In5Sn6 in C2/m; ML-r2SCAN meta-GGA; reflectivity (650 nm): 81.9 %
O2TaZn in Pmmm; ML-r2SCAN meta-GGA; reflectivity (650 nm): 45.0 %
CaHf2Sn3 in Cmmm; ML-r2SCAN meta-GGA; reflectivity (650 nm): 52.0 %
La2Mg3Co2Ga in Cm, No. 8; ML-r2SCAN meta-GGA; reflectivity (650 nm): 56.1 %
Y2RuZnC in P4/mmm, No. 123; ML-r2SCAN meta-GGA; reflectivity (650 nm): 52.2 %
Y5Sc2Ga5CuSb2 in P31m, No. 157; ML-r2SCAN meta-GGA; reflectivity (650 nm): 50.6 %
Hf2Mn3Ni in P63/mmc, No. 194; ML-r2SCAN meta-GGA; reflectivity (650 nm): 58.3 %
Y2Ga5Pt2Au5 in P4/mmm, No. 123; ML-r2SCAN meta-GGA; reflectivity (650 nm): 64.0 %
YCuGa5 in P4/mmm; ML-r2SCAN meta-GGA; reflectivity (650 nm): 68.1 %
Ta2Ni9Al in P4/mmm, No. 123; ML-r2SCAN meta-GGA; reflectivity (650 nm): 61.5 %
NpIn3 in Pm-3m; ML-r2SCAN meta-GGA; reflectivity (650 nm): 67.7 %
Co5Si2B in I4/mcm, No. 140; ML-r2SCAN meta-GGA; reflectivity (650 nm): 52.0 %
Ti4MoGe3 in I4/mcm; ML-r2SCAN meta-GGA; reflectivity (650 nm): 52.8 %
VCoNiGa in I-4m2; ML-r2SCAN meta-GGA; reflectivity (650 nm): 55.0 %
LaRuNaB2 in I-4m2, No. 119; ML-r2SCAN meta-GGA; reflectivity (650 nm): 40.0 %
Ta2Ru3Sc in P4/mmm, No. 123; ML-r2SCAN meta-GGA; reflectivity (650 nm): 50.5 %